Estimates for ideal, clean interfaces

Calculations on a P6_3/mmc Ru(10-10)/I4/mmm MoSi2(001) stack with ML-estimated r2SCAN+rVV10 yield a work of separation of 5.07 J/m².
With ML-estimated r2SCAN+rVV10, we obtain for P63/mmc NbSe2(0001) on Fm-3m Pb(111) a work of separation of 0.9 J/m².